{"formula": "Sr15Ca5Te4S16", "sg": "P21", "xc": "ML-HSE06", "predicted VBM–CBM gap [eV]": 2.69}